Estimates, from a fitted model

Columns: ML-estimated melting point [K]; ML-estimated microhardness [GPa]; ML-estimated shear modulus μ [gigapascals]; ML-estimated Debye temperature [K]
Ni0.85Cd0.15Cl2 = 942 1.63 14.1 226
As0.91P0.09 = 779 2.23 25.2 248
InRuSn = 1329 4.42 58 277
calcium orthotellurate (Ca3TeO6) = 2366 6.7 67 523
FeAuPt2 = 1514 2.86 66 235
YbGe2 (space group P63/mmc) = 1297 2.68 37.4 262
ZnZr3 = 1583 4.14 55 322
P3Pt (space group Pm-3n) = 1538 11.8 89 422
CeNi10Mo2 = 1585 5.8 79 380
La2B3 = 1943 9.3 64 413
Sm5Ru2 = 1117 2.29 20.6 179
Y4Hf3O12 = 2741 10.9 92 493
Ba2Ca10N13V3 = 1776 6.6 46.2 424
CClP = 324 1.63 4.09 158
cubic KBaF3 (space group Pm-3m) = 1317 0.74 19.5 283
barium orthogermanate (Ba2GeO4) = 1880 3.86 34.3 315
monoclinic hafnium tetrabromide (HfBr4) (space group P2/c) = 693 0.68 6.6 116
SmTe4 = 1237 1.34 21.0 170
TlPtClO = 914 1.44 13.1 134
Mg3Sc6Al4Cd2Se20 = 1427 3.12 24.6 258
Ba3Ga2As4 = 1456 3.32 24.3 225
Rb4In2CoI12 = 693 0.78 6.1 112
PdMg2 = 1085 3.95 28.0 303
CsH4F5 (space group I41/a) = 286 0.63 5.1 183
Cu12As4Se13 = 818 1.90 13.2 177
cubic FI (space group Fm-3m) = 362 1.05 7.5 138
Zn2Pb = 518 1.32 17.2 171
GdIn2 = 1497 1.77 30.9 202
Rb3YBr6 = 1008 0.397 6.3 131
SnLiTi = 1350 3.93 44.6 344
ordered Rb0.5K0.5Br = 922 0.083 7.1 149
W0.92Mo0.08C1.007 = 3262 28.6 298 663